Within ML-HSE, HfTa8Pt8LaGa9 in P-1 is found to have a predicted VBM–CBM gap of 0.17 eV. Within ML-r²SCAN+rVV10, the (100) face of Ir2Ba9 in Im-3 is found to have a workfunction of 2.34 eV. Within ML-r²SCAN+rVV10 with HSE06 band edges, interstitial Zn in CsISe3 in P21/c (in the growth that favours it most) (remark: further charges may be stable) is found to have a midgap formation energy of 1.91 eV. Within ML-r²SCAN+rVV10 with HSE06 band edges, a cubic C(100)/trigonal BaMg2Bi2(0001) stack is found to have a valence band offset (C relative to BaMg2Bi2) of -1.10 eV.